SrY3Te4 [R-3m] by ML-r²SCAN+rVV10 -> estimated energy band gap 0.0 eV